Surrogate-model predictions

- NaCl(110) covered by Ca(111): ML-predicted r2SCAN+rVV10 (remark: this method failed a lab check: a work of adhesion's change between two substrates) reversible work per unit area to separate the interface into two free surfaces 0.5 J m⁻²
- BaF2(110)/AgGaTe2(101): ML-predicted r2SCAN+rVV10 work per unit area to separate the interface into two free surfaces 0.4 J m⁻²
- SrMg(100)/ScN(100): ML-predicted r2SCAN+rVV10 (remark: this method failed a lab check: work of separation) work per unit area to separate the interface into two free surfaces 1 J m⁻²
- SrHg(110)/NiSi2(111): ML-predicted r2SCAN+rVV10 work per unit area to separate the interface into two free surfaces 1.9 J m⁻²
- BaTe2(112)/Ag2SiS3(001): ML-predicted r2SCAN+rVV10 work per unit area to separate the interface into two free surfaces 0.6 J m⁻²
- Ru(10-11)/TbMg(100): ML-predicted r2SCAN+rVV10 work per unit area to separate the interface into two free surfaces 4 J m⁻²
- HfSiS(001)/NaBr(100): ML-predicted r2SCAN+rVV10 (remark: this method failed a lab check: work of separation) work per unit area to separate the interface into two free surfaces 0.2 J m⁻²
- MgPSe3(0001)/BaS(100): ML-predicted r2SCAN+rVV10 work per unit area to separate the interface into two free surfaces 0.3 J m⁻²
- Ni3S2(10-11)/HfB2(0001): ML-predicted r2SCAN+rVV10 work per unit area to separate the interface into two free surfaces 3.9 J m⁻²
- VNi3(101)/ZnSe(111)A: ML-predicted r2SCAN+rVV10 (remark: this method failed a lab check: work of separation) work per unit area to separate the interface into two free surfaces 2.4 J m⁻²
- ZnIn2Se4(001)/PtP2(100): ML-predicted r2SCAN+rVV10 work per unit area to separate the interface into two free surfaces 1 J m⁻²
- P6/mmm VB2(10-12) on Fd-3m PrMg2(100): ML-predicted r2SCAN+rVV10 work per unit area to separate the interface into two free surfaces 3.8 J m⁻²
- TiN(100)/PaIr3(100): ML-predicted r2SCAN+rVV10 work per unit area to separate the interface into two free surfaces 2.8 J m⁻²
- Pm-3m TaIr3(110) on Im-3m Ta(110): ML-predicted r2SCAN+rVV10 work per unit area to separate the interface into two free surfaces 6.1 J m⁻²
- cubic La(100)/KBr(110): ML-predicted r2SCAN+rVV10 (remark: this method failed a lab check: work of separation) work per unit area to separate the interface into two free surfaces 0.5 J m⁻²
- S-terminated Ti2SC(0001) covered by Al3Sc(111): ML-predicted r2SCAN+rVV10 (remark: this method has passed no lab check, and failed one on pairs that react) reversible work per unit area to separate the interface into two free surfaces 1.9 J m⁻²